Machine-learning estimates, not calculations

A complex of the O vacancy and vanadium at an interstitial site in m-ZrO₂ was studied in ML-HSE06 hybrid DFT (remark: shallow levels aren't counted), where its (+/0) donor level above the valence band equals 4.13 eV. Within ML-estimated HSE06, F at an interstitial site as a nearest neighbour of a single Pd atom replacing Si in silicon (remark: shallow levels aren't counted) is found to have a location of ε(+1/0) above the valence band edge of 0.62 eV. Ba replacing a Hf atom next to Se at an O site in Hf0.5Zr0.5O2 in hafnia's polar orthorhombic form, with Hf and Zr in alternate (001) planes was studied in estimated HSE06 (remark: shallow levels aren't counted), where its +2/0 charge-state transition energy above the VBM equals 1.83 eV. Within ML-predicted HSE06, La on Ga's site next to W on In's site in InGaZnO4 (P2/m) (an ordered alloy) (remark: shallow levels aren't counted) is found to have a transition level above valence band (+3/+2) of 2.07 eV. The Si_Hf substitutional defect and one Nb atom in place of a host Hf atom side by side in HfO2 (Pca21) was studied in ML-estimated HSE06 (remark: shallow levels aren't counted), where its transition level above valence band (-2/-3) equals 5.23 eV. Within ML-predicted HSE06, W substituting for Al beside Hf substituting for Al in wurtzite AlN (remark: shallow levels aren't counted) is found to have a -1/-2 level relative to the VBM of 5.37 eV. F on the O sublattice immediately neighbouring the Ta_Al substitutional defect in α-Al2O3 was studied in ML-HSE06 (remark: shallow levels aren't counted), where its transition level above valence band (+3/+2) equals 4.13 eV. The S-on-O substitution with P substituting for Si as its nearest neighbour in alpha-quartz SiO2 was studied in surrogate HSE06 (remark: shallow levels aren't counted), where its +1/-1 level relative to the VBM equals 5.55 eV. Hafnium in place of one silicon atom beside cadmium substituting for silicon in β-Si3N4 (P63/m) was studied in ML-predicted HSE06 (remark: shallow levels aren't counted), where its position of the -1/-2 level above the VBM equals 1.72 eV. The La_B-S_N complex in BN (F-43m) was studied in ML-HSE06 (remark: shallow levels aren't counted), where its transition level above valence band (+1/0) equals 5.54 eV. Substitutional Be on the Si site and P at a site normally held by N on neighbouring sites in sinoite (Si2N2O) was studied in surrogate HSE06 (remark: shallow levels aren't counted), where its transition level above valence band (0/-1) equals 2.05 eV. Within estimated HSE06, a sodium atom occupying a gallium site beside substitutional molybdenum on the gallium sublattice in wurtzite GaN (P63mc) (remark: shallow levels aren't counted) is found to have a +2/+1 charge-state transition energy above the VBM of 0.29 eV.